Machine-learning estimates, not calculations

Within ML-HSE06, Li on Al's site next to Zr on Al's site in alpha-Al2O3 [R-3c] (remark: shallow levels aren't counted) is found to have a ε(-1/-2) referenced to the valence band edge of 7.14 eV.

The Al_Hf-Lu_Hf complex in polar orthorhombic HfO2 was studied in ML-estimated HSE06 (remark: shallow levels aren't counted), where its thermodynamic charge transition level (+1/0) from the valence band equals 0.5 eV.

Si on the Al sublattice in the first coordination shell of substitutional Cl on the As site in zinc-blende AlAs was studied in ML-predicted HSE06 (remark: shallow levels aren't counted), where its ε(+2/+1) referenced to the valence band edge equals 0.74 eV.

Interstitial N in the first coordination shell of the Mg_Ga substitutional defect in β-Ga2O3 [C2/m] was studied in ML-predicted HSE06 (remark: shallow levels aren't counted), where its -1/-2 level, VBM-referenced equals 3.33 eV.

Within estimated HSE06, the 1NN complex of the C_i defect with a single Y atom replacing Ga in zinc-blende GaAs is found to have a pair binding energy at total charge +2 of 0.4 eV.

The F_O-C_i complex in HfZrO4 [Pc] (an ordered alloy) was studied in ML-predicted HSE06 (remark: shallow levels aren't counted), where its E(+3/+2) − E_VBM equals 2.85 eV.

Within ML-predicted HSE06, the As_Ga-Mn_i pair in wurtzite GaN [P63mc] is found to have a neutral-state association energy of 1.02 eV.

Within estimated HSE06, a Co atom at an interstitial site beside Zn substituting for Si in zinc-blende SiGe (an ordered alloy) (remark: shallow levels aren't counted) is found to have a transition level above valence band (0/-1) of 0.15 eV.

Within ML-estimated HSE06, silicon in place of one molybdenum atom paired with interstitial nickel in 2H-MoS2 [P63/mmc] is found to have a binding energy (attraction positive) for Si_Mo(-1) + Ni_i(0) → Si_Mo–Ni_i(-1) of 1.24 eV.

Within ML-predicted HSE06, a complex of an extra, interstitial Cr atom and a Cr interstitial in diamond cubic Si [Fd-3m] (remark: shallow levels aren't counted) is found to have a ε(+2/+1) − E_V of 0.51 eV.

Interstitially diffusing Mo in charge state +4 in rutile GeO2 was studied in ML-estimated HSE06, where its migration barrier equals 1.98 eV.

Within surrogate r2SCAN, vacancy-assisted F on Te sites (with V_Te) in charge state +1 in ZnTe [F-43m] (zinc-blende) is found to have a rate-limiting migration barrier of 2.04 eV.